Machine-learning estimates, not calculations

crystal & method & remark & W_sep [J m⁻²] \\
\hline
YB6 (111) covered by SrNb4O6 (001) & surrogate r2SCAN+rVV10 & - & 1 \\
hexagonal Co (0001) covered by Nb2C (100) & surrogate r2SCAN+rVV10 & - & 3.3 \\
Ca3WO6 (010) covered by Rb2S (110) & surrogate r2SCAN+rVV10 & - & 1.2 \\
LaPt2 (111) covered by YZn (111) & surrogate r2SCAN+rVV10 & - & 2.7 \\
VS4 (11-1) covered by CaCl2 (110) & surrogate r2SCAN+rVV10 & - & 0.3 \\
AlN (11-20) covered by Li (110) & surrogate r2SCAN+rVV10 & this method failed a lab check: work of separation & 1.4 \\
HfGe2 (021) covered by Ti8Se3 (001) & surrogate r2SCAN+rVV10 & - & 2.6 \\
HgF2 (100) covered by Nd2O2S (0001) & surrogate r2SCAN+rVV10 & - & 1.4 \\
TiC (100) covered by hexagonal NbN (10-11) & surrogate r2SCAN+rVV10 & - & 3.2 \\
NdTe (100) covered by cubic TaN (100) & surrogate r2SCAN+rVV10 & - & 1.5 \\
AlAs (111)B covered by Si (111) & surrogate r2SCAN+rVV10 & - & 1.9 \\
orthorhombic BiVO4 (010) covered by β-W (100) & surrogate r2SCAN+rVV10 & this method failed a lab check: work of separation & 2.6 \\
Pm-3m HfRu(110) on Ccce AuSn4(001) & surrogate r2SCAN+rVV10 & - & 2.5 \\
I-43d Y2C3(100) on C2/m Ga2O3(100) & surrogate r2SCAN+rVV10 & this method failed a lab check: work of separation & 1.4 \\
C2/m Ni3Sn4(100) on P-3m1 La2O2S(0001) & surrogate r2SCAN+rVV10 & this method failed a lab check: work of separation & 1.3 \\
Bi (0001) covered by Pd20Te7 (11-20) & surrogate r2SCAN+rVV10 & - & 1.1 \\
TaAs (001) covered by ZrGe2 (010) & surrogate r2SCAN+rVV10 & - & 4.4 \\
Cmcm ZrGe2(021) on I-42d CuInS2(110) & surrogate r2SCAN+rVV10 & this method failed a lab check: work of separation & 0.9 \\
N-ended Ta2N (−12−11) (ε-Fe2N structure) with a CoAl (110) overlayer & surrogate r2SCAN+rVV10 & this method has passed no lab check, and failed one on pairs that react & 3.6 \\
B-ended MgB2 (0001) (aluminium diboride structure) with a NiAl (110) overlayer & surrogate r2SCAN+rVV10 & this method has passed no lab check, and failed one on pairs that react & 4.1 \\
Rb2CaH4 (001) covered by NaHoS2 (10-14) & surrogate r2SCAN+rVV10 & - & 0.3 \\
SiO2 (001) [P41212] covered by Pt2B (0001) & surrogate r2SCAN+rVV10 & this method failed a lab check: work of separation & 1.6 \\
PtGeSe (010) covered by TiRe (100) & surrogate r2SCAN+rVV10 & this method failed a lab check: work of separation & 2.9 \\
Pd3B (010) covered by Zr3AlN (021) & surrogate r2SCAN+rVV10 & - & 4 \\